According to ML-r2SCAN+rVV10, the cubic V3Ge(110)/cubic BaZrO3(100) interface (remark: this method failed a lab check) has a work of separation (WoS) of 2.58 J m⁻².
At the ML model of a dielectric-dependent hybrid + spin-orbit coupling level, SrHfO3/BiAl0.25Y0.75O3 on PbHf0.5Sn0.5O3(001) (remark: this method failed a lab check) shows a valence band offset E_v(SrHfO3) − E_v(BiAl0.25Y0.75O3) of -1.32 eV.
At the ML-DFT-r2SCAN level, a (010)-oriented surface of Ag4Te5Se (Pmmn) shows an E_vac − E_F of 4.94 eV.
At the ML-HSE06 + spin-orbit coupling level, the ZnS1−xTex (x = 0.8125)/In0.625Ga0.375As0.5625Sb0.4375 heterojunction on a (001) In0.625Al0.375As substrate (remark: this method failed a lab check) shows a valence band offset E_v(ZnS0.1875Te0.8125) − E_v(In0.625Ga0.375As0.5625Sb0.4375) of -0.66 eV.
According to ML-r2SCAN+rVV10, CuZn(110) on NiGe(111) (MnP structure) (remark: this method failed a lab check) has an interfacial cleavage energy of 2.47 J m⁻².
According to ML-r2SCAN+rVV10 with HSE06 band edges, CuAu(101) bonded to Mg-terminated KMgF3(001) has an electron Schottky barrier of 4.99 eV.
According to ML-r2SCAN+rVV10 with HSE06 band edges, Si_Ge in Ag2GeTe2S (Cmc2_1) (in the growth that favours it most) (remark: further charges may be stable) has a defect formation energy E^f for a mid-gap Fermi level of 0.18 eV.
At the ML-r2SCAN+rVV10 level, 2L-Ti2PTe2 (remark: this method failed a lab check) shows a reversible work of separation per unit interface area of 0.371 J m⁻².